Estimated by a model fitted to DFT

With ML-estimated r2SCAN+rVV10, we obtain for P2₁/m Pt₆Si₅(001)/Fm3̄m argon(100) (remark: this method failed a lab check: work of separation) a work of separation W_sep of 0.21 J m-2.

Calculations on Mg(0001) on YAlO3(010) (orthorhombic perovskite structure) with ML-estimated r2SCAN+rVV10 (remark: this method failed a lab check: a work of adhesion's change between two substrates) yield a work of separation W_sep of 1.99 J m-2.

Calculations on Fd3̄m germanium(100)/P3̄m1 CaZn₂P₂(0001) with ML-estimated r2SCAN+rVV10 yield a work of separation W_sep of 0.95 J m-2.

Calculations on I4/mcm Zr₂Ni(110)/Pnma distrontium germanide (100) with ML-estimated r2SCAN+rVV10 (remark: this method failed a lab check: work of separation) yield a work of separation W_sep of 1.83 J m-2.

Calculations on Pbcn FeAl₃Si₂(110)/P6₃/mcm Y₅Ge₃(101̄0) with ML-estimated r2SCAN+rVV10 yield a work of separation W_sep of 2.5 J m-2.

With ML-estimated r2SCAN+rVV10, we obtain for P4/mbm Hf₃Ge₂(111)/P6₃/mmc cobalt(0001) a work of separation W_sep of 3.59 J m-2.

Calculations on Fm-3m LiF(100) on Pa-3 RuSe2(100) with ML-estimated r2SCAN+rVV10 yield a work of separation W_sep of 0.28 J m-2.

With ML-estimated r2SCAN+rVV10, we obtain for Fm3̄m silver(110)/Pnma dinickel silicide (001) a work of separation W_sep of 2.61 J m-2.

Calculations on Pm3̄m HoHg(111)/Fm3̄m iridium(111) with ML-estimated r2SCAN+rVV10 yield a work of separation W_sep of 3.88 J m-2.

With ML-estimated r2SCAN+rVV10, we obtain for P-6m2 WC(10-11) on P63/mmc AgCoO2(0001) (remark: this method failed a lab check: work of separation) a work of separation W_sep of 2.3 J m-2.

Calculations on P4₂/mnm V₈N(110)/Fm3̄m lanthanum phosphide (100) with ML-estimated r2SCAN+rVV10 (remark: this method failed a lab check: work of separation) yield a work of separation W_sep of 2.8 J m-2.

Calculations on P4₂/mnm molybdenum dioxide (100)/Fm3̄m argon(111) with ML-estimated r2SCAN+rVV10 (remark: this method failed a lab check: work of separation) yield a work of separation W_sep of 0.15 J m-2.

With ML-estimated r2SCAN+rVV10, we obtain for Fd3̄m YPt₂(110)/Pm3̄m Na₃OCl(110) (remark: this method failed a lab check: work of separation) a work of separation W_sep of 1.16 J m-2.

With ML-estimated r2SCAN+rVV10, we obtain for Im3̄m molybdenum(110)/Pm3̄m MgAu(110) a work of separation W_sep of 3.34 J m-2.

With ML-estimated r2SCAN+rVV10, we obtain for P6/mmm scandium diboride (101̄1)/I4/m Hf₅Te₄(110) a work of separation W_sep of 1.62 J m-2.

With ML-estimated r2SCAN+rVV10, we obtain for P4/mmm titanium aluminide (001)/I4/mcm tribarium silicate (001) (remark: this method failed a lab check: work of separation) a work of separation W_sep of 1.46 J m-2.

With ML-estimated r2SCAN+rVV10, we obtain for Fm3̄m rhodium(111)/Fm3̄m hafnium nitride (100) a work of separation W_sep of 4.02 J m-2.

Calculations on Pm-3m CoGa(110) on C2/m TaSb2(20-1) with ML-estimated r2SCAN+rVV10 yield a work of separation W_sep of 1.67 J m-2.

Calculations on the niobium(110)/Mo-terminated trimolybdenum silicide (110) interface with ML-estimated r2SCAN+rVV10 (remark: this method has passed no lab check, and failed one on pairs that react) yield a work of separation W_sep of 4.67 J m-2.

With ML-estimated r2SCAN+rVV10, we obtain for the cerium(001)/Ta-terminated ditantalum nitride (0001) interface (remark: this method has passed no lab check, and failed one on pairs that react) a work of separation W_sep of 3.52 J m-2.

Calculations on P4̄2₁c tetrapalladium sulfide (100)/Pm3̄m TiTc(110) with ML-estimated r2SCAN+rVV10 yield a work of separation W_sep of 4.57 J m-2.

With ML-estimated r2SCAN+rVV10, we obtain for Fm-3m CdO(100) on P213 RuSi(100) a work of separation W_sep of 2.16 J m-2.

With ML-estimated r2SCAN+rVV10, we obtain for P63/mmc C(0001) on Pnma SrV2O6(100) (remark: this method failed a lab check: work of separation) a work of separation W_sep of 0.29 J m-2.

Calculations on Fm3̄m platinum(111)/Pmn2₁ Cu₂MgSiS₄(010) with ML-estimated r2SCAN+rVV10 (remark: this method failed a lab check: work of separation) yield a work of separation W_sep of 1.36 J m-2.